Surrogate-model predictions for real and hypothetical materials

KPrZnO3 (No. 12); ML-r²SCAN; phonon free energy Fph(100 K): 45.5 meV per atom
Ag3As15Pd2 (R3m); ML-r²SCAN; reflectance at the dip minimum: 41.5 %
CsGaSe2 (No. 166); ML-r²SCAN+rVV10; mn* parallel to the (001) plane: 0.42 m₀
Ba5Au2Ga (No. 140); ML-r²SCAN; D(EF): 0.84 per eV per atom
CaSi(AsO4)2 (C2/m), (221) surface; ML-r²SCAN; energy of filled surface states above the top of the valence band: 0.416 eV
Nb6Sb (No. 148); ML-r²SCAN; calculated density: 8.72 g/cm3
Mg2PdAu3 (R-3m); ML-r²SCAN; optical reflectivity R at 550 nm: 63.7 %
Sc3InRh2Sn3 (No. 189); ML-r²SCAN; width of the hyperbolic region: 0.000 eV
La2Nb3SeO12 (No. 33); ML-r²SCANh; estimated direct gap Eg^dir: 2.42 eV
Cs6PbSe4 (No. 186); ML-r²SCAN and HSE06; highest polar LO phonon frequency: 148 1/cm
EuCo2(AsO4)2 (R-3); ML-HSE; estimated direct gap Eg^dir: 1.75 eV
Mg2SnCl6 (P-31m); ML-r²SCAN+rVV10 shifted to the HSE06 gap; E_onset (direct absorption, α = 1/μm): 4.48 eV
SrGa2Si2 (No. 2); ML-r²SCAN; total DOS at the Fermi energy calculated with SOC: 0.158 per eV per atom
PVSiO6 (No. 149); ML-r²SCAN; density of states effective mass for electrons: 9.7 m₀
CuSbF5 (No. 15); ML-r²SCAN+U+rVV10; separation of the two highest valence bands in the VBM spin channel: 0.183 eV
SrAl4O7(100) on a LaSeF(10-10) substrate; ML-r²SCAN+rVV10 with HSE06 band edges; Ec(SrAl4O7) - Ec(LaSeF): 1.20 eV
LaGa(BO3)2 (No. 2); ML-r²SCAN; birefringence: 0.091
Ag2ScBiSe4 (No. 31); ML-r²SCAN+rVV10; energy of cohesion: 3.67 eV/atom
glassy Zn-doped GeO2 (10 cation % Zn); ML-r²SCAN+rVV10 (remark: a learned potential made the glass); average bond length d_avg: 1.774 Å
C6H4AgN3O3 (No. 2); ML-r²SCAN+rVV10 and r²SCAN; total intensity of the IR-active modes: 4674 km/mol
Sr8SnN2 (No. 71); ML-r²SCAN+rVV10; minimum principal-axis bare plasma energy ħω_p,min: 1.30 eV
W6Ge2Si (No. 189); ML-r²SCAN; reflectance at the dip minimum: 47.5 %
Sc4As2O3 (No. 12); ML-r²SCAN+rVV10; net spin moment: 0.000 Bohr magnetons per atom
TaVInC (No. 187); ML-r²SCAN; cohesion energy calculated with SO coupling: 5.97 eV/atom